Machine-learning estimates for materials that may not exist.

Calculations on ZnO/Al0.3125Ga0.6875N on ZnO(0001) with ML-HSE06 + SOC (remark: this method failed a lab check) yield a CBM of Al0.3125Ga0.6875N relative to ZnO of 0.7 eV.
Calculations on Hg0.3125Mg0.6875Se0.9375Te0.0625/GaP on In0.125Al0.875As(001) with ML-HSE06 + SOC (remark: this method failed a lab check) yield a CBM of GaP relative to Hg0.3125Mg0.6875Se0.9375Te0.0625 of 0.3 eV.
With ML-r²SCAN, we obtain for TiGeNOF9 (P2_13, no. 198) (at a temperature of 300 K) a κ_lat without phonon-isotope scattering of 0.9 W/m·K.
With ML-r2SCAN+rVV10, we obtain for Y2TaTe5 (Pnma, no. 62) an elastic shear modulus of 30 GPa.
Calculations on a (11-1) slab of Ag8Al3 (C2/m, no. 12) with an ML model of the study of adsorption in HSE06 (starting from r2SCAN's structures) yield an Ead of N using HSE06 of 0.4 eV.
With ML-r²SCAN, we obtain for a (311) slab of BaFeAl4 (Pmma, no. 51) an electron work function of 3.5 eV.
Calculations on Sr2VCl6 (C2/m, no. 12) with ML-r2SCAN+U+rVV10 (remark: without LO-TO splitting) yield a highest Γ-point phonon frequency of 277 cm-1.
With ML-r2SCAN+rVV10, we obtain for a Ta2Se contact to ML SnO an unrelaxed W_sep of 0.2 J/m².